Task: estimate the ML-r2SCAN result for Pt3S [Cmcm].
Answer: intrinsic resistivity at 300 K 19 micro-ohm cm

Q: What does ML-r2SCAN give for Ag2 Mg1 Sr5 [I4/mcm]?
A: The intrinsic resistivity at 300 K is 51 micro-ohm cm.

Task: estimate the ML-r2SCAN result for CuNb10N12 [P-31m].
Answer: intrinsic resistivity at 300 K 162 micro-ohm cm

Task: estimate the ML-r2SCAN result for CaZrPd6 [P4/mmm].
Answer: intrinsic resistivity at 300 K 11 micro-ohm cm

Task: estimate the ML-r2SCAN result for Bi1 Pd8 [I4/mmm].
Answer: intrinsic resistivity at 300 K 16 micro-ohm cm

Q: What does ML-r2SCAN give for B1 Ga1 Si2 Zr1 [P6222]?
A: The intrinsic resistivity at 300 K is 22 micro-ohm cm.

Task: estimate the ML-r2SCAN result for As1 Sc4 Te3 [I4/mmm].
Answer: intrinsic resistivity at 300 K 46 micro-ohm cm

Task: estimate the ML-PBEsol result for Al4 In2 Na1 Ni1 [P4/mmm].
Answer: intrinsic resistivity at 300 K 10 micro-ohm cm

Task: estimate the ML-PBEsol + SOC result for Ag1 Pd2 Y3 [Cmmm].
Answer: intrinsic resistivity at 300 K 18 micro-ohm cm

Task: estimate the ML-r2SCAN result for Nb4Ge3 [Pbam].
Answer: intrinsic resistivity at 300 K 94 micro-ohm cm

Task: estimate the ML-PBEsol result for Ag1 As2 Cs4 [R-3m].
Answer: intrinsic resistivity at 300 K 138 micro-ohm cm

Q: What does ML-r2SCAN give for HfRh6Ti [P4/mmm]?
A: The intrinsic resistivity at 300 K is 14 micro-ohm cm.

Task: estimate the ML-r2SCAN result for Ag4 Ca1 In1 [Pma2].
Answer: intrinsic resistivity at 300 K 16 micro-ohm cm

Task: estimate the ML-r2SCAN result for In3 Mg2 Sc8 Zr3 [P3m1].
Answer: intrinsic resistivity at 300 K 118 micro-ohm cm

Q: What does ML-r2SCAN give for lutetium dihydride (LuH2) [Fm-3m]?
A: The intrinsic resistivity at 300 K is 13 micro-ohm cm.

Task: estimate the ML-r2SCAN result for Be1 Rh1 Sc1 [Cmcm].
Answer: intrinsic resistivity at 300 K 24 micro-ohm cm

Task: estimate the ML-r2SCAN result for Fe1 Pd1 Y1 [P-62m].
Answer: intrinsic resistivity at 300 K 65 micro-ohm cm

Q: What does ML-PBEsol give for SrMg5Bi8Pt5Au [Pmmm]?
A: The intrinsic resistivity at 300 K is 40 micro-ohm cm.

Task: estimate the ML-r2SCAN result for CeHo2In6Pd2Rh [I-42m].
Answer: intrinsic resistivity at 300 K 61 micro-ohm cm

Q: What does ML-r2SCAN give for LuSiMo2Ru2 [F-43m]?
A: The intrinsic resistivity at 300 K is 86 micro-ohm cm.

Q: What does ML-PBEsol give for Si4 Sr1 Zr3 [Pmm2]?
A: The intrinsic resistivity at 300 K is 37 micro-ohm cm.

Task: estimate the ML-PBEsol + SOC result for YMnFe [R32].
Answer: intrinsic resistivity at 300 K 142 micro-ohm cm

Task: estimate the ML-r2SCAN result for Cu1 In2 Y1 [I4/mmm].
Answer: intrinsic resistivity at 300 K 17 micro-ohm cm

Q: What does ML-PBEsol + SOC give for Ge9 Rh4 Sr2 [Cmm2]?
A: The intrinsic resistivity at 300 K is 77 micro-ohm cm.

Q: What does ML-r2SCAN give for C5 Sc1 W4 [P63/mmc]?
A: The intrinsic resistivity at 300 K is 32 micro-ohm cm.

Q: What does ML-PBEsol + SOC give for Au3 Pt1 S4 [P-43m]?
A: The intrinsic resistivity at 300 K is 105 micro-ohm cm.

Q: What does ML-r2SCAN give for As1 Ir1 Rh1 [F-43m]?
A: The intrinsic resistivity at 300 K is 5 micro-ohm cm.

Task: estimate the ML-PBEsol result for C4 Ge3 Mo3 Y2 [P6/mmm].
Answer: intrinsic resistivity at 300 K 62 micro-ohm cm

Q: What does ML-PBEsol + SOC give for Ga1 Zn5 [P4/mmm]?
A: The intrinsic resistivity at 300 K is 7 micro-ohm cm.

Task: estimate the ML-PBEsol result for Al1 La1 Si2 [P-6m2].
Answer: intrinsic resistivity at 300 K 25 micro-ohm cm

Task: estimate the ML-r2SCAN result for Ba5 Sr4 [I4/mmm].
Answer: intrinsic resistivity at 300 K 52 micro-ohm cm

Task: estimate the ML-r2SCAN result for Cu1 La3 Mn3 [Cmcm].
Answer: intrinsic resistivity at 300 K 198 micro-ohm cm